Surrogate-model predictions

Compound & Symmetry & Case & Method & Remark & Result \\
\hline
monoclinic HfZrO4 & #7 & complex of a zirconium monovacancy and a cobalt interstitial (V_{Zr}–Co_{i}), long-range-ordered alloy & estimated HSE06 & - & binding energy (positive if they attract) (v_Zr(-4) + Co_i(+2) → v_Zr–Co_i(-2)) 3.46 eV \\
zircon-type HfSiO4 & - & complex of a substitutional bromine impurity at the oxygen site and a substitutional sodium impurity at the hafnium site (Br_{O}–Na_{Hf}) & surrogate HSE06 & shallow levels aren't counted & transition level above valence band (-2/-3) 7.11 eV \\
cubic Y2O3 & #206 & B_{i} migration, bixbyite, singly positive & ML-predicted r2SCAN & - & migration barrier 1.34 eV \\
cubic SiC & #216 & silicon-vacancy-assisted migration of silicon-site niobium, 3C, net charge 0 & estimated HSE06 & - & migration barrier 5.45 eV \\
monoclinic ZrO2 & #14 & complex of an oxygen monovacancy and a nitrogen interstitial (V_{O}–N_{i}) & ML-estimated HSE06 & shallow levels aren't counted & transition level above valence band (+1/0) 2.94 eV \\
cubic C & #227 & complex of substitutional beryllium and a cobalt interstitial (Be_{C}–Co_{i}) & estimated HSE06 & - & binding energy (positive if they attract) (Fermi level at the valence band's top) 2.5 eV \\
rutile (TiO2) & - & complex of a substitutional carbon impurity at the oxygen site and a substitutional phosphorus impurity at the titanium site (C_{O}–P_{Ti}) & ML-HSE06 & - & binding energy (positive if they attract) (between neutral defects) 1.55 eV \\
monoclinic HfO2 & #14 & complex of a substitutional lutetium impurity at the hafnium site and a substitutional sodium impurity at the hafnium site (Lu_{Hf}–Na_{Hf}) & surrogate HSE06 & - & binding energy (positive if they attract) (Lu_Hf(-1) + Na_Hf(+1) → Lu_Hf–Na_Hf(0)) 0.63 eV \\
β-Si3N4 & - & complex of a substitutional magnesium impurity at the silicon site and a carbon interstitial (Mg_{Si}–C_{i}) & ML-HSE06 & - & binding energy (positive if they attract) (Mg_Si(-1) + C_i(+2) → Mg_Si–C_i(+1)) 2.6 eV \\
α-Al2O3 & - & complex of a substitutional germanium impurity at the aluminum site and a substitutional iodine impurity at the oxygen site (Ge_{Al}–I_{O}) & estimated HSE06 & shallow levels aren't counted & transition level above valence band (+3/+2) 0.17 eV \\
zinc-blende GaAs & #216 & complex of a substitutional chlorine impurity at the arsenic site and a substitutional yttrium impurity at the gallium site (Cl_{As}–Y_{Ga}) & ML-HSE06 & - & binding energy (positive if they attract) (Fermi level at the valence band's top) 0.45 eV \\
orthorhombic Si2N2O & #36 & nitrogen-vacancy-assisted migration of nitrogen-site chlorine, orthorhombic, triply positive & ML-predicted r2SCAN & - & migration barrier 4.37 eV \\
wurtzite GaN & - & complex of a substitutional molybdenum impurity at the gallium site and an oxygen interstitial (Mo_{Ga}–O_{i}) & ML-estimated HSE06 & - & binding energy (positive if they attract) (Mo_Ga(0) + O_i(0) → Mo_Ga–O_i(0)) 1.57 eV \\
cubic CoSi2 & #225 & silicon-vacancy-assisted migration of silicon-site scandium, fluorite-type & ML-estimated r2SCAN & - & migration barrier 2 eV \\
cubic MgO & #225 & complex of a substitutional aluminum impurity at the magnesium site and a substitutional arsenic impurity at the magnesium site (Al_{Mg}–As_{Mg}) & ML-estimated HSE06 & - & binding energy (positive if they attract) (Al_Mg(+1) + As_Mg(+2) → Al_Mg–As_Mg(+3)) -0.54 eV \\
alpha-quartz SiO2 & P3221 & F on O's site next to interstitial Be & estimated HSE06 & - & binding energy (positive if they attract) (between neutral defects) 1.54 eV \\
A-type La2O3 & - & complex of a substitutional titanium impurity at the lanthanum site and an oxygen interstitial (Ti_{La}–O_{i}) & ML-predicted HSE06 & - & binding energy (positive if they attract) (Ti_La(+1) + O_i(0) → Ti_La–O_i(+1)) 0.19 eV \\
cubic Ge & #227 & Au_{i} migration, diamond-cubic, singly negative & surrogate r2SCAN & - & migration barrier 0.58 eV \\
cubic ZnSe & #216 & zinc-vacancy-assisted migration of zinc-site iron, zinc-blende, singly negative & ML-HSE06 & - & migration barrier 1.38 eV \\
GaSb-I & - & complex of a substitutional lanthanum impurity at the gallium site and a gallium interstitial (La_{Ga}–Ga_{i}) & ML-HSE06 & - & binding energy (positive if they attract) (Fermi level at mid-gap) 0.27 eV \\
tetragonal GeO2 & - & complex of a substitutional silicon impurity at the oxygen site and a substitutional tungsten impurity at the germanium site (Si_{O}–W_{Ge}) & ML-estimated HSE06 & shallow levels aren't counted & transition level above valence band (+1/0) 2.79 eV \\
β-Ga2O3 & C2/m & vacancy of Ga next to a vacancy of Ga & surrogate HSE06 & - & binding energy (positive if they attract) (Fermi level at mid-gap) 0.56 eV \\
diamond cubic Si & - & complex of a copper interstitial and a manganese interstitial (Cu_{i}–Mn_{i}) & estimated HSE06 & - & binding energy (positive if they attract) (Cu_i(0) + Mn_i(0) → Cu_i–Mn_i(0)) 0.87 eV \\
cubic In2O3 & - & complex of a substitutional molybdenum impurity at the indium site and a substitutional tungsten impurity at the indium site (Mo_{In}–W_{In}) & estimated HSE06 & shallow levels aren't counted & transition level above valence band (+4/+3) 2 eV \\